This document contains no calculations or measurements, only machine-learned estimates of what each named method would give. Some random noise has been added.

Going by ML-HSE06, the defect binding energy (pair and separate parts all uncharged, positive means bound) for the Ga monovacancy next to a single Pd atom replacing Ga in GaSb (F-43m) should be 0.5 eV.
As for the 1NN complex of one F atom in place of a host O atom with Bi substituting for O in orthorhombic Si2N2O (remark: all defects neutral), the binding energy with ML-HSE06 comes out at 3.3 eV.
The predicted binding energy (energy released when two neutral defects form a neutral pair) for B at a site normally held by Al as a nearest neighbour of vanadium at an interstitial site in LaAlO3 (R-3c), using ML-HSE06, is 3.80 eV.
This section concerns the Sn_Ce substitutional defect in the first coordination shell of one Mn atom in an interstitial position in fluorite CeO2, whose neutral complex binding energy in ML-HSE06 is 2.1 eV.
For reference, the ML-HSE06 interstitial trapping energy (energy before capture minus energy after, neutral charge states throughout) for a vacancy whose nearest neighbours include four C in Ge with the Li interstitial attached is 2.88 eV.
For Ru at a site normally held by B and the Cr_i defect in adjacent positions in the cubic BN lattice, the association energy (energy released on pairing, with all species neutral) at the ML-HSE06 level of theory is about 1.0 eV.
If ML-r2SCAN+rVV10 is used for NiAl(110) on fluorite-type ThO2(111) with 7.4 atoms/nm² of Si between them (remark: this method failed a lab check: a work of adhesion's change between two substrates), the resulting relaxed work of separation (impurity left on the energetically preferred surface) is 1.08 J/m2.
Estimated interstitial-to-cluster binding energy for the B_i defect bound to a vacant site bordered by three Al in substitutional positions in Si (remark: all defects neutral) (ML-HSE06): 4.8 eV.
Note that the ML-r2SCAN segregation energy (energy change on moving the dopant from inside the semiconductor to its most stable interface site) for a single Al interstitial sitting between the Bi film and the Si(001) surface (remark: an idealized interface) is -2.07 eV.
ML-r2SCAN puts the film-substrate work of separation (including relaxation, with the impurity remaining on the surface where it is more stable) for the TiAl(101)/X1 oxyorthosilicate-type La2SiO5(-101) interface with a sheet density of 9.7e14 C atoms per cm² (remark: not checked against measurements) at 0.76 J/m2.
The ML-r2SCAN data give the segregation energy (dopant energy at the best interface site minus that inside the semiconductor) for interstitial Ni at the boundary between Si(110) and a film of Mo3Ga (remark: an idealized interface) as -1.8 eV.
The segregation energy for Mn at an interstitial site at the interface between ZrGe (FeB type) and Si(111) (remark: an idealized interface), according to ML-r2SCAN, is -2.69 eV.
Here the defect-defect binding energy for Ca substituting for Sn in the first coordination shell of one H atom in an interstitial position in rutile SnO2 (remark: all defects neutral) is given by ML-HSE06 as about 3.0 eV.
ML-r2SCAN | an interface holding 7.2 atoms/nm² of B between Be(0001) and rock salt-type KBr(110) (remark: not checked against measurements) | interfacial work of separation | about 0.1 J/m²
System: an overlayer of Au(001) on RuSi(110) (caesium chloride structure) with 9.8 atoms of S per square nanometre at the buried interface (remark: not checked against measurements); functional: ML-r2SCAN; work of separation (relaxed, with the impurity staying on whichever surface gives the lower energy): 0.27 J/m².
For the segregation energy (minimum dopant energy over interface sites minus its energy within the semiconductor) of the Sc interstitial at the interface between Cr3Si and Si(110) (remark: an idealized interface), ML-r2SCAN yields -2.61 eV.
